Formula & Space group & System & Method & Remark & Transition level above valence band (+1/0) [eV] \\
\hline
Zn$_2$GeP$_4$ & Pnma & V$_{\mathrm{P}}$ & ML-DFT-HSE06 & further charges may be stable & 0.51 \\
Cu$_3$BaO$_4$ & Cmmm & V$_{\mathrm{O}}$ & ML-DD-RSH-CAM & further charges may be stable & 1.90 \\
Tl$_2$LuGdS$_2$O$_2$ & Pc & Lu$_{\mathrm{Tl}}$ & ML-r²SCAN+rVV10 with HSE06 band edges & further charges may be stable & 1.90 \\
CdCu$_2$SiSe$_2$S$_2$ & C2 & Ho$_{\mathrm{Cd}}$ & ML-DD-RSH-CAM & further charges may be stable; 4f levels left out & 2.30 \\
Ta$_4$RuBa$_6$O$_{18}$ & R-3m & La$_{\mathrm{Ba}}$ & ML-r²SCAN with HSE06 band edges & further charges may be stable & 2.16 \\
SrSiO$_3$ & R-3m & V$_{\mathrm{O}}$ & ML-r²SCAN with HSE06 band edges & further charges may be stable & 3.97 \\
YSc2N3 & P-3m1 & interstitial H & ML-DD-RSH-CAM & further charges may be stable & 0.92 \\
Ca2CdSe3 & Cc & Cd on Se's site & ML-DFT-HSE06 & further charges may be stable & 2.02 \\
Sc$_2$ZnO$_4$ & Fd-3m & I$_{\mathrm{O}}$ & ML-DFT-HSE06 & further charges may be stable & 4.69 \\
Al$_2$Be$_9$SiC$_7$ & P4/nbm & H$_{\mathrm{i}}$ & ML-DFT-r2SCAN & further charges may be stable & 1.39 \\
K$_3$OI & Pm-3m & F$_{\mathrm{O}}$ & ML-DFT-HSE06 & further charges may be stable & 2.27 \\
CaGeO$_3$ & Pnma & Tl$_{\mathrm{Ca}}$ & ML-r²SCAN with HSE06 band edges & further charges may be stable & 2.98 \\
Bi$_3$TeO$_9$B & P6$_3$ & Ni$_{\mathrm{Bi}}$ & ML-r²SCAN with HSE06 band edges & further charges may be stable & 0.70 \\
SrHfP$_2$O$_8$ & C2/c & V$_{\mathrm{O}}$ & ML-DFT-HSE06 & further charges may be stable & 2.83 \\
Cu2CdGeTe2Se2 & C2 & interstitial H & ML-DFT-HSE06 & further charges may be stable & 0.71 \\
AlZnAsS & R3m & Fe$_{\mathrm{Al}}$ & ML-r²SCAN with HSE06 band edges & further charges may be stable & 0.11 \\